Formula  Space group  Functional  Result
BeC8Se6Cl10  Pc, No. 7  ML-r2SCAN+SOC  SOC-induced spin-splitting parameter α (conduction band) 0.0870 eV Å
KSc2S4  R-3m, No. 166  ML-DFT (r2SCAN)  Fermi-level density of states 0.446 per eV per atom
Al4Zn5Ga8  Pbam, No. 55  ML-DFT (r2SCAN)  C13 58 GPa
ZrMnPd4  P2/m  ML-DFT (r2SCAN)  ħω of the lowest plasmon 9.7 eV
Ag3Au4Bi  I4/mmm, No. 139  ML-DFT (r2SCAN)  interband ε_2 at 1.25 eV 36.4
Sc5Cu4Pd5Au6  I-4m2, No. 119  ML-DFT (r2SCAN)  interband ε_2 at 1.25 eV 20.5
ZrRu5Cu2  P-6m2  ML-DFT (r2SCAN)  largest atomic magnetic moment 0.43 μB
K3TbTm2Te6  P2_1, No. 4  ML-r2SCAN+rVV10  C33 53 GPa
Sr2ON2 (110) surface  I4_1/amd, No. 141  ML-DFT (r2SCAN)  half the trace of the surface stress tensor (tensile positive) 0.71 N/m
CoInO3  R3c  ML-hybrid DFT (HSE06)  predicted smallest direct band-gap energy E_g,dir 3.35 eV
CdSiN2  Pna21  ML-DFT (r2SCAN)  inverse volume compressibility 191 GPa
PdPt3Ga  Pnma, No. 62  ML-DFT (r2SCAN)  DOS at the Fermi level (SOC included) 0.78 per eV per atom
KScSe2  I4/mcm  ML-r2SCAN+rVV10  energy separation between the two highest valence bands 0.183 eV
Sc2TiCo3  P2/m, No. 10  ML-DFT (r2SCAN)  plasmonic figure of merit −ε′/ε″ at 633 nm 0.00
Ca3SnO4  P2_1/m, No. 11  ML-DFT (r2SCAN)  glass limit of κ_lat 1.17 W m-1 K-1
La2HfPt9  P4/mmm, No. 123  ML-DFT (r2SCAN)  interband ε_2 at 1.5 eV 16.1